Machine-learning estimates, not calculations

formula & symmetry & system & functional & result \\
\hline
wurtzite GaN & - & complex of Si substituting for Ga and the C interstitial at nearest-neighbour separation & ML-HSE06 & binding energy (positive if they attract) (Si_Ga(+1) + C_i(+1) → Si_Ga–C_i(+2)) -0.35 eV \\
bixbyite In2O3 & - & Br occupying one O site directly beside Al occupying one In site & ML-predicted HSE06 & neutral-state association energy 0.45 eV \\
3C-SiC & F-43m & first-neighbour pair formed by Nb substituting for Si and Al on the Si sublattice & estimated HSE06 & neutral-state association energy 2.28 eV \\
anatase TiO2 & - & substitutional carbon on the oxygen sublattice paired with substitutional iron on the titanium sublattice & estimated HSE06 & neutral complex dissociation energy 2.9 eV \\